Estimates, from a fitted model

For each compound: ML-estimated bulk modulus [GPa]; ML-estimated melting temperature [kelvin]
PO: 12.5 590
GaAu$_{2}$Si$_{2}$: 112 860
Zn$_{13}$Sn: 72 730
Y$_{2}$Ce$_{2}$O$_{7}$: 168 2600
Nd(HF)(AuF$_{4}$)$_{2}$F: 25.4 610
Sm$_{4}$PAuO$_{10}$: 137 2000
SrZn(SnO$_{3}$)$_{2}$ (space group C2/c, #15): 134 1800
LaCl$_{3}$O$_{12}$ (space group P6$_{3}$/m, #176): 36.0 530
CeCo0.2Ni0.8Ag5: 92 1100
LaRuGe3: 101 1500
Al$_{2}$Si$_{0.935}$O$_{5.5}$F$_{0.5}$H$_{0.408}$ (space group Pnma, #62): 168 1600
CeCoAsO: 98 1900
Zn$_{0.9408}$Co$_{0.0192}$Cu$_{0.03}$Pb$_{0.01}$CO$_{3}$: 124 1100
Fe$_{0.81}$Ti$_{1.19}$O$_{3}$: 157 1700
Bi$_{2}$O$_{9}$Si$_{3}$: 56 1300
MnNaO4: 24.3 620
Be$_{4}$Pb$_{2}$O$_{7}$(OH)$_{2}$ (space group Cmc2$_{1}$, #36): 100 1300
Zn$_{0.93}$Be$_{0.07}$Te: 52 1400
Co$_{0.86}$Pd$_{0.14}$: 185 1600
Li$_{2}$MoCl$_{6}$: 20.7 710
CrS3O9: 22.2 670
RuPt5: 275 1700
Fe$_{0.21}$Mn$_{0.79}$: 123 1400
KEu(NiP)$_{4}$ (space group P4/mmm, #123): 66 1400
NaEuF3 (space group Pm-3m): 52 1200
In$_{0.7416}$Ga$_{0.1854}$Te: 27.7 940
LiFeSiO$_{4}$ (space group Pna2$_{1}$, #33): 99 1400
Na$_{6}$CuCl$_{8}$: 23.7 760
GdLi$_{2}$Sn$_{2}$: 47.1 1300
Pr$_{3}$NbSb$_{5}$: 73 1800
Cs$_{2}$SeBr$_{6}$: 14.1 900
Ca$_{4}$Zr$_{3}$B$_{2}$H$_{26}$: 52 1000